Approximate values from a learned model for known or invented materials.

[ML-r2SCAN+rVV10 with HSE06 band edges] CaS(100) on SrF2(110): conduction offset (film less substrate) = -0.89 eV
[ML-r2SCAN+rVV10 with HSE06 band edges] Ag2SO4(011) on SnSe(100) [Pnma]: conduction offset (film less substrate) = 0.63 eV
[ML-r2SCAN+rVV10 with HSE06 band edges] CaGa2As2(11-20) on YCuS2(100): conduction offset (film less substrate) = 0.19 eV
[ML-r2SCAN+rVV10 with HSE06 band edges] BaMgF4(010) on CaHCl(001): conduction offset (film less substrate) = 1.28 eV
[ML-r2SCAN+rVV10 with HSE06 band edges] CsGeI3(11-20) on CuInS2(110): conduction offset (film less substrate) = -0.18 eV
[ML-r2SCAN+rVV10 with HSE06 band edges] ZnF2(100) on MgSe2(100): conduction offset (film less substrate) = -0.62 eV
[ML-r2SCAN+rVV10 with HSE06 band edges] 6H SiC(0001)B on Fm-3m PbS(110): conduction offset (film less substrate) = 1.47 eV
[ML-r2SCAN+rVV10 with HSE06 band edges] WSe2(0001) on MgB9N(0001): conduction offset (film less substrate) = -0.71 eV
[ML-r2SCAN+rVV10 with HSE06 band edges] Al5C3N(0001) on CsBr(110): conduction offset (film less substrate) = -1.12 eV
[ML-r2SCAN+rVV10 with HSE06 band edges] Pa-3 PtAs2(110) on Fm-3m K2PdCl6(111): conduction offset (film less substrate) = -0.17 eV
[ML-r2SCAN+rVV10 with HSE06 band edges] Ge2Sb2Te5(0001) on Ba4Ta2O9(10-10): conduction offset (film less substrate) = -4.19 eV
[ML-r2SCAN+rVV10 with HSE06 band edges] KErS2(0001) on Bi2Se3(0001) (remark: 4f levels left out): conduction offset (film less substrate) = 3.92 eV
[ML-r2SCAN+rVV10 with HSE06 band edges] AlGaAs2(100) [zincblende (110)] on LaOF(100): conduction offset (film less substrate) = -1.31 eV
[ML-r2SCAN+rVV10 with HSE06 band edges] Ag2BaS2(0001) on MgGeAs2(001): conduction offset (film less substrate) = -0.23 eV
[ML-r2SCAN+rVV10 with HSE06 band edges] LaYO3(100) on Ga4GeO8(20-1): conduction offset (film less substrate) = 2.79 eV
[ML-r2SCAN+rVV10 with HSE06 band edges] P-3m1 CaZn2P2(0001) on P41212 SiO2(100), fit 2: conduction offset (film less substrate) = -2.35 eV
[ML-r2SCAN+rVV10 with HSE06 band edges] MgI2(0001) on SrIn2P2(0001): conduction offset (film less substrate) = 0.45 eV
[ML-r2SCAN+rVV10 with HSE06 band edges] AlF3(01-12) on monoclinic HfO2(10-1): conduction offset (film less substrate) = 1.29 eV
[ML-r2SCAN+rVV10 with HSE06 band edges] Mg3Sb2(0001) on hexagonal CdS(10-10): conduction offset (film less substrate) = 0.14 eV
[ML-r2SCAN+rVV10 with HSE06 band edges] YPtSb(100) on BaO(100): conduction offset (film less substrate) = 0.44 eV
[ML-r2SCAN+rVV10 with HSE06 band edges] GaSe(0001) [P63/mmc] on PbI2(0001) [4H polytype]: conduction offset (film less substrate) = 0.69 eV
[ML-r2SCAN+rVV10 with HSE06 band edges] hexagonal MoS2(0001) on Bi2Al4O9(100): conduction offset (film less substrate) = -2.34 eV
[ML-r2SCAN+rVV10 with HSE06 band edges] B6As(0001) on RbHoSe2(10-11) (remark: 4f levels left out): conduction offset (film less substrate) = 0.59 eV
[ML-r2SCAN+rVV10 with HSE06 band edges] Pmc21 AlInN2(100) [wurtzite (11-20)] on Pnma PbBr2(001): conduction offset (film less substrate) = -0.12 eV